Rough figures, taken from calculations and perturbed at random.

Q: What is the approximate r2SCAN meta-GGA Em (3D) for migration of the Cu interstitial in monoclinic hafnium oxide (P21/c, +2 charge state, unpaired electrons: 1)? A: 3.2 eV.
Our approximate HSE06 hybrid DFT estimate of the migration energy in the (0 0 1) plane for vacancy-mediated S diffusion on the O sublattice in tetragonal tin monoxide (P4/nmm, neutral) (remark: The lowest form's or the saddle's largest moves, in the smaller cell and then in HSE06, add up to over 0.8 Å, so HSE06's value is less sure) is 0.83 eV.
The approximate HSE06 hybrid DFT energy barrier for migration along [0 1 0] for Hf migration by the interstitial mechanism in InGaZnO4 (P2/m, ordered crystalline, charge +4) (remark: In r2SCAN a form with the displaced host atom further from the guest, or the host further rearranged, lies up to 0.9 eV below the lowest compact form) is 1.57 eV.
Based on approximate HSE06 hybrid DFT, the Em (3D) for migration of the Si interstitial in zinc blende ZnS (F-43m, +4 charge state) (remark: In r2SCAN a form with the displaced host atom further from the guest, or the host further rearranged, lies up to 0.5 eV below the lowest compact form) is estimated at about 2.13 eV.
Evaluating the migration energy in the (0 0 1) plane for migration of the B interstitial in bulk 2H-tungsten diselenide (P63/mmc, -1 charge state) with approximate HSE06 hybrid DFT gives about 1.10 eV.
Using approximate HSE06 hybrid DFT, we find that the migration energy in the (0 0 1) plane for Cl migration by the vacancy mechanism in SnO (P4/nmm, tetragonal, on O's site, paired with a vacancy of O, charge +1) is about 1.2 eV.
Turning to vacancy-mediated F diffusion on the O sublattice in rock salt magnesium oxide (Fm-3m, +1 charge state) (remark: At the highest saddle the closed shell isn't the lowest electronic state), the approximate r2SCAN meta-GGA Em (3D) amounts to 4.4 eV.
Our approximate r2SCAN meta-GGA estimate of the energy barrier for migration along [0 0 1] for migration of the Br interstitial in α-quartz silica (P3221, +1 charge state) is 0.2 eV.
